Properties predicted by machine learning for known or invented materials.

formula, theory, remark, result
"LaScO3/CaTiO3 heterojunction, pseudomorphic on NaSbO3(001)", an ML model of a dielectric-dependent hybrid with spin–orbit coupling, this method failed a lab check, CBM of CaTiO3 relative to LaScO3 -2.38 eV
"Ca0.5Pb0.5Zr0.75Hf0.25O3/Ca0.5Ba0.5SnO3 heterojunction, pseudomorphic on Ba0.5Pb0.5TiO3(001)", an ML model of a dielectric-dependent hybrid with spin–orbit coupling, this method failed a lab check, CBM of Ba0.5Ca0.5SnO3 relative to Ca0.5Pb0.5Zr0.75Hf0.25O3 -1.96 eV